Surrogate-model predictions

When the (Zn_Si–Sr_Si) defect complex in α-quartz silicon(IV) oxide is calculated with ML-HSE06, the binding energy (positive if they attract) (Sr_Si(0) + Zn_Si(0) → Sr_Si–Zn_Si(0)) is 3.07 eV.